Neither calculated nor measured, every value below is a machine-learned model's estimate of what the named method would find. Some random noise has been added.

The bulk-to-interface segregation energy that surrogate r2SCAN assigns to As on the Si sublattice sitting between the Sc film and the SiGe(110) surface (remark: an idealized interface) is -1.22 eV.
The pair dissociation energy (energy needed to split the neutral pair into isolated neutral defects) obtained with surrogate HSE06 for a vacant Ga site and a single W atom replacing Ga side by side in InGaAs2 is about 0.8 eV.
Note that the surrogate HSE06 neutral-state binding energy for a pair of adjacent defects in polar orthorhombic HfO2 comprising the Br-on-O substitution and one As atom in place of a host O atom is 4.2 eV.
The neutral-pair binding energy (positive when the pair is more stable than its separate neutral parts) obtained with surrogate HSE06 for the nearest-neighbour pair of the Si-on-O substitution and interstitial Hf in hexagonal La2O3 is 3.1 eV.
For La occupying one Ge site and the Nb-on-Ge substitution on neighbouring sites in germanium, we find the surrogate HSE06 binding energy (drop in energy from two distant neutral defects to one neutral pair) to be 3.13 eV.
With surrogate r2SCAN, the interfacial dopant segregation energy for Co at an interstitial site at an interface site in the CuSe2/Si(001) stack (remark: an idealized interface) is about -1.35 eV.
For the segregation energy (best interface site versus semiconductor bulk, negative values favour pile-up) of substitutional S located at the Si(111)/PdGa (relaxed from COD 8103055) boundary (remark: an idealized interface), surrogate r2SCAN yields about -2.6 eV.
The binding energy (separated minus paired, all defects neutral) that surrogate HSE06 assigns to a pair of adjacent defects in SiGe, ordered as zinc blende (the real alloy is random) comprising Ga at a site normally held by Ge and the Fe-on-Ge substitution is 0.32 eV.
